# Approximate values from a learned model for real and hypothetical materials

Q: What does ML-r2SCAN give for the (110) facet of Si4Ge2Pb3O18 [P42/mnm] (from the bulk band edges)?
A: The ionization potential is 8.15 eV.

Q: What does ML-r2SCAN give for Pt2Ba [Fd-3m]?
A: The plasma frequency is 3.53 eV.

Q: What does ML-r2SCAN+rVV10 give for AgMg(110) on a TaN(110) (rock salt structure) substrate (remark: this method failed a lab check)?
A: The work of separation is 2.57 J/m².

Q: What does ML-r2SCAN+rVV10 give for monolayer α-In2Se3 (tetrahedral In down) on Bi(0001)?
A: The unrelaxed work of separation is 0.24 J/m².